Learned estimates of DFT results for possibly hypothetical materials

| crystal | space group | system | functional | remark | result |
|---|---|---|---|---|---|
| melt-quenched amorphous Hf–Sr–Zr–Si–O–N (23.8 at.% Hf, 12.1 at.% Sr, 1.6 at.% Zr, 1.6 at.% Si, 51.2 at.% O and 9.8 at.% N) | - | - | ML-r2SCAN with HSE06's shift | a learned potential made the glass; this method failed a lab check | predicted E_Tauc 4.12 eV |
| PdTlSb(100) surface | F4̄3m | - | ML-r2SCAN+rVV10 | - | electron work function 4.29 eV |
| melt-quenched amorphous Hf₁₅.₁La₁₀.₂Zr₉.₈O₆₅ | - | - | ML-r2SCAN+rVV10 | a learned potential made the glass | ΔE_form -3.75 eV per atom |
| CaAl₂ | I4/mcm | Alᵢ diffusion, path: the easiest | ML-r2SCAN on a learned potential's paths | - | activation energy for migration 0.35 eV |